Surrogate-model predictions

* Mg (0001) [P63/mmc] on a GaN (110) [F-43m] substrate: ML-estimated r2SCAN+rVV10 (remark: this method failed a lab check: work of separation) work of separation 1.6 J m⁻²
* Sr (001)/MoN (10−10): ML-estimated r2SCAN+rVV10 (remark: this method has passed no lab check, and failed one on pairs that react) work of separation 1.9 J m⁻²
* Ga2AsP (112) [P-4m2] [zincblende (110)] on a Ga2Se3 (010) [Cc] substrate: ML-estimated r2SCAN+rVV10 work of separation 1.3 J m⁻²
* PbTe (100) [Fm-3m] on a MgCN2 (01-12) [R-3m] substrate: ML-estimated r2SCAN+rVV10 work of separation 0.3 J m⁻²
* TiC (100) [Fm-3m] on a ZnSnSb2 (100) [I-42d] substrate: ML-estimated r2SCAN+rVV10 (remark: this method failed a lab check: work of separation) work of separation 1 J m⁻²
* LuRh2 (111) [Fd-3m] on a Ti2C (111) [Fd-3m] substrate: ML-estimated r2SCAN+rVV10 work of separation 5.6 J m⁻²
* Cu2GeTe3 (101) [Imm2] on a V (110) [Im-3m] substrate: ML-estimated r2SCAN+rVV10 work of separation 2.8 J m⁻²
* Ni3P (110) [I-4] on a BiOBr (001) [P4/nmm] substrate: ML-estimated r2SCAN+rVV10 (remark: this method failed a lab check: work of separation) work of separation 0.5 J m⁻²
* MoP2 (111) [Cmc21] on a Sn (101) [I41/amd] substrate: ML-estimated r2SCAN+rVV10 work of separation 1.5 J m⁻²
* IrSi (011) [Pnma] on a Ge2As2Te5 (0001) [P-3m1] substrate: ML-estimated r2SCAN+rVV10 (remark: this method failed a lab check: work of separation) work of separation 0.9 J m⁻²
* I41/amd Sn(101) on P4/mbm Nb3B2(110): ML-estimated r2SCAN+rVV10 work of separation 3.3 J m⁻²
* CaTi2O4 (001) [Cmcm] on a Co (110) [Fm-3m] substrate: ML-estimated r2SCAN+rVV10 work of separation 2.4 J m⁻²
* PtO2 (010) [Pnnm] on a CsICl2 (10-11) [R-3m] substrate: ML-estimated r2SCAN+rVV10 work of separation 1 J m⁻²
* BaZnOS (010) [Cmcm] on a PbTiO3 (100) [Pm-3m] substrate: ML-estimated r2SCAN+rVV10 work of separation 0.6 J m⁻²
* V (111) [Im-3m] on a Ta3AlC2 (0001) [P63/mmc] substrate: ML-estimated r2SCAN+rVV10 work of separation 4.7 J m⁻²
* NdMg2 (100) [Fd-3m] on a TaNi3 (010) [Pmmn] substrate: ML-estimated r2SCAN+rVV10 work of separation 3.8 J m⁻²